Co10Fe5Al22 datasheet
ML-estimated formation energy (typ.): -0.39 eV/atom